Task: estimate the ML-r2SCAN with HSE06 band edges result for an O-site vacancy in H21C27S2O8 (P-43m, no. 215) (under the most favorable growth conditions for the defect) (remark: further charges may be stable).
Answer: formation energy for E_F in the middle of the band gap 0.74 eV

Q: What does ML-r2SCAN with HSE06 band edges give for a Mn substitutional on Y in orthorhombic perovskite yttrium scandate (under the most favorable growth conditions for the defect) (remark: further charges may be stable)?
A: The formation energy for E_F in the middle of the band gap is 0.78 eV.

Task: estimate the ML-r2SCAN+rVV10 with HSE06 band edges result for a P substitutional on S in InScS3 (P3m1, no. 156) (under the most favorable growth conditions for the defect) (remark: further charges may be stable).
Answer: formation energy for E_F in the middle of the band gap 1.33 eV

Q: What does an ML model of the study of a defect (r2SCAN+rVV10, against HSE06's band edges, with one trapped carrier's self-interaction removed) give for a Se substitutional on Te in CdBaTe2 (I4/mcm, no. 140) (remark: further charges may be stable)?
A: The E_f(defect) at E_F = (E_V + E_C)/2 for the most favorable chemical potentials is 0.21 eV.

Q: What does ML-r2SCAN with HSE06 band edges give for a N substitutional on S in magnesium sulfide (MgS) (Fm-3m, no. 225) (under the most favorable growth conditions for the defect) (remark: further charges may be stable)?
A: The formation energy for E_F in the middle of the band gap is 1.18 eV.

Task: estimate the ML model of the study of a defect (r2SCAN, against HSE06's band edges, with one trapped carrier's self-interaction removed) result for a Fe substitutional on Zn in zinc sulfide (ZnS) (P6_3mc, no. 186) (remark: further charges may be stable).
Answer: E_f(defect) at E_F = (E_V + E_C)/2 for the most favorable chemical potentials 0.26 eV

Task: estimate the ML model of the study of a defect (r2SCAN+rVV10, against HSE06's band edges) result for an As substitutional on I in GaInMg2I6 (P2_1/m, no. 11) (remark: further charges may be stable).
Answer: E_f(defect) at E_F = (E_V + E_C)/2 for the most favorable chemical potentials 1.16 eV

Q: What does an ML model of the study of a defect (r2SCAN, against HSE06's band edges) give for a Te self-interstitial in Ga3InTe4 (I422, no. 97) (remark: further charges may be stable)?
A: The E_f(defect) at E_F = (E_V + E_C)/2 for the most favorable chemical potentials is 1.60 eV.

Task: estimate the ML model of the study of a defect (r2SCAN+rVV10, against HSE06's band edges) result for an interstitial H atom in In2Zn2Te5 (C2, no. 5) (remark: further charges may be stable).
Answer: E_f(defect) at E_F = (E_V + E_C)/2 for the most favorable chemical potentials 1.71 eV

Task: estimate the ML-r2SCAN with HSE06 band edges result for a Sc antisite on the Mg site in spinel Sc2MgTe4 (under the most favorable growth conditions for the defect) (remark: further charges may be stable).
Answer: formation energy for E_F in the middle of the band gap 0.21 eV

Task: estimate the ML-r2SCAN with HSE06 band edges result for a Co substitutional on S in HgMg3S4 (P-3m1, no. 164) (under the most favorable growth conditions for the defect) (remark: further charges may be stable).
Answer: formation energy for E_F in the middle of the band gap 3.27 eV

Task: estimate the ML-r2SCAN+rVV10 with HSE06 band edges result for a La substitutional on Ca in AlCa3As3 (Cmce, no. 64) (under the most favorable growth conditions for the defect) (remark: further charges may be stable).
Answer: formation energy for E_F in the middle of the band gap 0.32 eV

Task: estimate the ML-r2SCAN+rVV10 with HSE06 band edges result for Mg on Na's site in CsNaTe (P4/nmm) (in the growth that favours it most) (remark: further charges may be stable).
Answer: formation energy for E_F in the middle of the band gap -0.33 eV

Task: estimate the ML-r2SCAN with HSE06 band edges result for a Zn substitutional on Ge in CaGeSiO5 (C2/c, no. 15) (under the most favorable growth conditions for the defect) (remark: further charges may be stable).
Answer: formation energy for E_F in the middle of the band gap 1.46 eV

Task: estimate the ML-r2SCAN with HSE06 band edges result for a F substitutional on O in U2Ba3O9 (C2/c, no. 15) (under the most favorable growth conditions for the defect) (remark: further charges may be stable).
Answer: formation energy for E_F in the middle of the band gap -0.12 eV

Q: What does ML-r2SCAN with HSE06 band edges give for Nb on Mo's site in Bi14Mo5O36 (C2) (in the growth that favours it most) (remark: further charges may be stable)?
A: The formation energy for E_F in the middle of the band gap is 0.80 eV.